Values estimated by a neural network for known or invented materials (not calculations):

We ran ML-DFT-HSE06 on a P-for-Si substitution in Tb3CuSiSe7 [P63, No. 173] (remark: further charges may be stable; 4f levels left out) and found that its (+/0) level relative to the valence band maximum is 1.71 eV. We ran ML-DFT-r2SCAN on YScCuZn [F-43m] and found that its plasma energy is 4.57 eV. When the PdGa–4H-SiC(000-1) interface is calculated with ML-DFT-r2SCAN, the interfacial energy per unit area (γ_int) is 1.78 J m-2. We ran ML-r²SCAN+U on Ni15RhSi8O32 [P-1] and found that its incompressibility is 201 GPa. We ran ML-DFT-r2SCAN on crystalline MoScN2 on ZrO2 (remark: a learned potential made the glass) and found that its ideal work of separation with unrelaxed surfaces is 2.20 J m-2. When interstitial H in ScInF4 [C2/c, No. 15] is calculated with ML-r²SCAN with HSE06 band edges (remark: further charges may be stable), the acceptor ionization energy (0/−) is 1.87 eV. When a neutral Te-site vacancy in K2CdSnTe4 [I-4, No. 82] (tellurium chemical potential at its upper limit) is calculated with ML-r²SCAN+rVV10, the formation energy is 1.36 eV. When ZrNi2Ga2 [I4mm, No. 107] is calculated with ML-DFT-r2SCAN, the plasma energy is 4.78 eV.